Neural-network predictions for materials that may not exist (not first-principles results).

With ML-HSE06, we obtain for Ti15MnFeH12Cl2O2 (I4/m) a predicted bandgap of 0.00 eV. Calculations on Rb2MgCaBr6 (P2_1/c) with ML-HSE06 yield a predicted bandgap of 5.56 eV. With ML-DD-r2SCANH, we obtain for Mg2Si2SnO8 (P-43m) a predicted bandgap of 7.32 eV. With ML-HSE06, we obtain for Mg3WO6 (Pa-3) a predicted bandgap of 4.84 eV. Calculations on H36C30N2O7 (P3m1) with ML-HSE06 yield a predicted bandgap of 3.85 eV. Calculations on CaSb2F12 (P-1) with ML-GW (G₀W₀@r2SCAN) yield a predicted bandgap of 10.23 eV. Calculations on CaInI3 (Pnma) with ML-HSE06+D3 yield a predicted bandgap of 3.21 eV. With ML-HSE06, we obtain for Cd2TeCl3 (P2_1/c) a predicted bandgap of 2.98 eV. With ML-G₀W₀@HSE06 with spin-orbit coupling, we obtain for BaSm4Ti4O15 (P3c1) (remark: 4f levels left out) a predicted bandgap of 5.15 eV. Calculations on Sr3Fe8P3N5 (Cmcm) with ML-HSE06 yield a predicted bandgap of 0.00 eV. Calculations on ZrAu2Zn3 (P6/mmm) with ML-HSE06 yield a predicted bandgap of 0.00 eV. Calculations on Mn2SnCl6 (P-31m) with ML-HSE06 yield a predicted bandgap of 4.07 eV. With ML-HSE06, we obtain for Rb3TlIn2Co2Te2O14 (P-3m1) a predicted bandgap of 2.94 eV. Calculations on K2MnH9 (P-62m) with ML-DD-r2SCANH with spin-orbit coupling yield a predicted bandgap of 7.48 eV. Calculations on BaTmInO4 (Pmc2_1) with ML-HSE06 (remark: 4f levels left out) yield a predicted bandgap of 4.17 eV. With ML-HSE06, we obtain for K2MgSb2 (C2/m) a predicted bandgap of 0.27 eV.